Surrogate-model predictions

{"formula": "I-4 Cu2ZnSnS4(001) on P-421m BaTe3(001)", "xc": "ML-estimated r2SCAN+rVV10", "work of separation [J/m²]": 0.5}